According to ML-r2SCAN meta-GGA, amorphous Fe0.75Ir0.19Co0.06 alloy (remark: a learned potential made the glass; the modulus is about 15% above a fully relaxed glass's) has an E-modulus of 153 GPa. According to ML-r2SCAN meta-GGA, LiY4Ni3Sn7 (P-6m2) has a K0 of 80 GPa.